Rough figures, taken from calculations and perturbed at random

compound & space group & case & method & remark & result \\
\hline
monoclinic gallium oxide & - & germanium–tin complex (Ge$_\text{Ga}$–Sn$_\text{Ga}$) & approximate hybrid DFT (HSE06) & - & binding energy (positive if they attract) (Fermi level at the conduction band's bottom) -0.51 eV \\
alpha-quartz silica & P3$_{2}$21 & tin–zirconium complex (Sn$_\text{Si}$–Zr$_\text{Si}$) & approximate hybrid DFT (HSE06) & - & binding energy (positive if they attract) (Sn_Si(0) + Zr_Si(0) → Sn_Si–Zr_Si(0)) 0.01 eV \\
wurtzite ZnO & P63mc & Si on Zn's site next to Sn on Zn's site & approximate hybrid DFT (HSE06) & Si_Zn–Sn_Zn(+4) may not be converged & binding energy (positive if they attract) (Si_Zn(+2) + Sn_Zn(+2) → Si_Zn–Sn_Zn(+4)) -1.71 eV \\
ordered Hf$_{0.5}$Zr$_{0.5}$O$_{2}$ & Pc & lanthanum–strontium complex (La$_\text{Zr}$–Sr$_\text{Hf}$), an ordered alloy & approximate hybrid DFT (HSE06) & - & binding energy (positive if they attract) (La_Zr(-1) + Sr_Hf(-2) → La_Zr–Sr_Hf(-3)) 0.24 eV \\
h-BN & P63/mmc & C on B's site next to a vacancy of B & approximate hybrid DFT (HSE06) & v_B can rearrange into a lower defect & binding energy (positive if they attract) (C_B(0) + v_B(-1) → C_B–v_B(-1)) 2.99 eV \\
hexagonal gallium nitride & - & calcium–scandium complex (Ca$_\text{Ga}$–Sc$_\text{Ga}$) & approximate hybrid DFT (HSE06) & - & binding energy (positive if they attract) (Ca_Ga(0) + Sc_Ga(0) → Ca_Ga–Sc_Ga(0)) 0.04 eV \\
diamond cubic silicon & - & selenium–tin complex (Se$_\text{Si}$–Sn$_\text{Si}$) & approximate hybrid DFT (HSE06) & - & binding energy (positive if they attract) (Se_Si(0) + Sn_Si(0) → Se_Si–Sn_Si(0)) 0.11 eV \\
2H-aluminum nitride & - & germanium–scandium complex (Ge$_\text{Al}$–Sc$_\text{Al}$) & approximate hybrid DFT (HSE06) & some electrons of Ge_Al–Sc_Al(-2) may be the host's own & binding energy (positive if they attract) (Fermi level at the conduction band's bottom) 0.33 eV \\
4H-silicon carbide & P6$_{3}$mc & vacancy–vacancy complex (V$_\text{C}$–V$_\text{C}$) & approximate hybrid DFT (HSE06) & - & binding energy (positive if they attract) (v_C(-1) + v_C(-1) → v_C–v_C(-2)) 2.4 eV \\
carbon & Fd$\bar{3}$m & sulfur–sulfur complex (S$_\text{C}$–S$_\text{C}$) & approximate hybrid DFT (HSE06) & - & binding energy (positive if they attract) (S_C(+1) + S_C(+1) → S_C–S_C(+2)) 0.55 eV \\
α-alumina & - & carbon–calcium complex (C$_\text{O}$–Ca$_\text{Al}$) & approximate hybrid DFT (HSE06) & C_O–Ca_Al(+5) may not be converged; C_O(+6) may not be converged & binding energy (positive if they attract) (C_O(+6) + Ca_Al(-1) → C_O–Ca_Al(+5)) 5.47 eV \\
zinc-blende Si$_{0.5}$Ge$_{0.5}$ & - & antimony–antimony complex (Sb$_\text{Si}$–Sb$_\text{Si}$), an ordered alloy & approximate hybrid DFT (HSE06) & - & binding energy (positive if they attract) (between neutral defects) -0.48 eV \\
CaF2 & Fm-3m & Y on Ca's site next to Y on Ca's site & approximate hybrid DFT (HSE06) & the host may rearrange around Y_Ca–Y_Ca(-2); the host may rearrange around Y_Ca(-1) & binding energy (positive if they attract) (Fermi level at the conduction band's bottom) 0.4 eV \\
HfO2 & Pca21 & Ti on Hf's site next to a vacancy of O & approximate hybrid DFT (HSE06) & - & binding energy (positive if they attract) (Ti_Hf(-1) + v_O(0) → Ti_Hf–v_O(-1)) 0.51 eV \\
sinoite (disilicon dinitride oxide) & - & oxygen–hydrogen complex (O$_\text{N}$–H$_\text{i}$) & approximate hybrid DFT (HSE06) & - & binding energy (positive if they attract) (O_N(+1) + H_i(-1) → O_N–H_i(0)) 2.94 eV \\
zinc-blende GaAs & F-43m & C on As's site next to Mg on Ga's site & approximate hybrid DFT (HSE06) & - & binding energy (positive if they attract) (between neutral defects) 0.21 eV \\
monoclinic zirconia & P2$_{1}$/c & titanium–yttrium complex (Ti$_\text{Zr}$–Y$_\text{Zr}$) & approximate hybrid DFT (HSE06) & - & binding energy (positive if they attract) (between neutral defects) 0.54 eV \\
hafnon (hafnium silicate) & - & nitrogen–nitrogen complex (N$_\text{O}$–N$_\text{O}$) & approximate hybrid DFT (HSE06) & - & binding energy (positive if they attract) (Fermi level at mid-gap) -0.54 eV \\
cassiterite (tin dioxide) & - & aluminum–vacancy complex (Al$_\text{Sn}$–V$_\text{O}$) & approximate hybrid DFT (HSE06) & - & binding energy (positive if they attract) (between neutral defects) 2.84 eV \\
IGZO & P2/m & gallium–tin complex (Ga$_\text{Zn}$–Sn$_\text{In}$), an ordered alloy & approximate hybrid DFT (HSE06) & - & binding energy (positive if they attract) (Ga_Zn(+1) + Sn_In(+1) → Ga_Zn–Sn_In(+2)) 0.03 eV \\
tetragonal tin monoxide & - & indium–nitrogen complex (In$_\text{Sn}$–N$_\text{O}$) & approximate hybrid DFT (HSE06) & - & binding energy (positive if they attract) (In_Sn(-1) + N_O(-1) + 2 h⁺ → In_Sn–N_O(0)) 0.26 eV \\
ZnTe & F-43m & P on Te's site next to a vacancy of Zn & approximate hybrid DFT (HSE06) & the host may rearrange around P_Te–v_Zn(+1); P_Te–v_Zn can rearrange into a lower defect & binding energy (positive if they attract) (Fermi level at the valence band's top) 0.72 eV \\
cubic Y2O3 & Ia-3 & Al on Y's site next to a vacancy of Y & approximate hybrid DFT (HSE06) & - & binding energy (positive if they attract) (Fermi level at the conduction band's bottom) -0.16 eV \\
zinc-blende ZnS & - & vacancy–vacancy complex (V$_\text{S}$–V$_\text{Zn}$) & approximate hybrid DFT (HSE06) & - & binding energy (positive if they attract) (between neutral defects) 3.8 eV \\